According to ML-r2SCAN+SOC, Cu₂LaNaF₈ (space group P3, trigonal) has a valence spin splitting of 2.18 meV.

At the ML-r2SCAN+SOC level, Tl₁₁Y₃CaF₂₂ (space group I4̄m2, tetragonal) shows a valence spin splitting of 0.36 meV.

According to ML-r2SCAN+SOC, barium tellurite (space group P2₁, monoclinic) has a valence spin splitting of 3.54 meV.

At the ML-r2SCAN+SOC level, Rb₂₀ICl₃F₁₆ (space group P1̄, triclinic) shows a valence spin splitting of 0.00 meV.

According to ML-r2SCAN+SOC, MgGeS₂₈ (space group R3̄m, rhombohedral) has a valence spin splitting of 0.00 meV.

According to ML-r2SCAN+SOC, C₄H₈Rb₂N₄SnO₁₀ (space group P2₁/c, monoclinic) has a valence spin splitting of 0.00 meV.

According to ML-r2SCAN+SOC, InSbS₄ (space group C222₁, orthorhombic) has a valence spin splitting of 1.29 meV.

According to ML-r2SCAN+SOC, C₁₀H₁₀Br₈N₂Sn (space group P1̄, triclinic) has a valence spin splitting of 0.00 meV.

According to ML-r2SCAN+SOC, Cd₂Mn₄Rb₄P₂H₉ (space group P2₁/m, monoclinic) has a valence spin splitting of 0.00 meV.

At the ML-r2SCAN+SOC level, C₂₀H₁₄F₂P₂ (space group P2₁/c, monoclinic) shows a valence spin splitting of 0.00 meV.

At the ML-r2SCAN+SOC level, ThBe₂B₂O₇ (space group Pmn2₁, orthorhombic) shows a valence spin splitting of 0.62 meV.

According to ML-r2SCAN+SOC, ScAgSe₂ (space group Pca2₁, orthorhombic) has a valence spin splitting of 0.04 meV.

At the ML-r2SCAN+SOC level, gold(I) cyanide (space group P6mm, hexagonal) shows a valence spin splitting of 4.50 meV.

According to ML-r2SCAN+SOC, LaCoSeO6 (space group P312) has a valence spin splitting of 57.96 meV.

According to ML-r2SCAN+SOC, C₇H₅N₃OW (space group P2₁/c, monoclinic) has a valence spin splitting of 0.00 meV.

At the ML-r2SCAN+SOC level, Ga₇MgNaSbN₇ (space group P1̄, triclinic) shows a valence spin splitting of 0.00 meV.

At the ML-r2SCAN+SOC level, Tl4SnSe4 (space group C2/c) shows a valence spin splitting of 0.00 meV.

At the ML-r2SCAN+SOC level, Ba3SnS2O9 (space group P-3m1) shows a valence spin splitting of 0.00 meV.

According to ML-r2SCAN+SOC, C₁₄H₁₈Br₂P₂Ni (space group P1̄, triclinic) has a valence spin splitting of 0.00 meV.

At the ML-r2SCAN+SOC level, SnSr₄P₄ (space group P4₂/nmc, tetragonal) shows a valence spin splitting of 0.00 meV.

At the ML-r2SCAN+SOC level, GeSi₆C₇ (space group P6₃, hexagonal) shows a valence spin splitting of 0.03 meV.

At the ML-r2SCAN+SOC level, Ba₂Sb₂O₅ (space group P2₁/c, monoclinic) shows a valence spin splitting of 0.00 meV.

At the ML-r2SCAN+SOC level, InBiSr₂Te₅ (space group Cmc2₁, orthorhombic) shows a valence spin splitting of 36.40 meV.

At the ML-r2SCAN+SOC level, C₁₂H₁₁N₃ (space group Pnnm, orthorhombic) shows a valence spin splitting of 0.00 meV.

At the ML-r2SCAN+SOC level, Ti₇NiO₁₆ (space group P1̄, triclinic) shows a valence spin splitting of 0.00 meV.

At the ML-r2SCAN+SOC level, K₂PoBr₂F₄ (space group I4/mmm, tetragonal) shows a valence spin splitting of 0.00 meV.

At the ML-r2SCAN+SOC level, CsAuI₄O₁₂ (space group P1, triclinic) shows a valence spin splitting of 21.93 meV.

According to ML-r2SCAN+SOC, Ga₂Cd₄Sc₂Ba₄Te₁₃S (space group P1̄, triclinic) has a valence spin splitting of 0.00 meV.

According to ML-r2SCAN+SOC, H7C9NCl2O (space group P3c1) has a valence spin splitting of 0.01 meV.

At the ML-r2SCAN+SOC level, Ni₂BaSe₄ (space group P2₁/m, monoclinic) shows a valence spin splitting of 0.00 meV.

According to ML-r2SCAN+SOC, V₂ScLiO₇ (space group C2, monoclinic) has a valence spin splitting of 0.00 meV.

According to ML-r2SCAN+SOC, K5NaO2Se (space group P4/mmm) has a valence spin splitting of 0.00 meV.